Output of a DFT surrogate for known or invented materials (not simulated directly)

ML-r²SCAN run on monoclinic Mg3Cu2Pt4 in P21/m finished: rms electron group velocity at E_F = 7.28 ×10⁵ m/s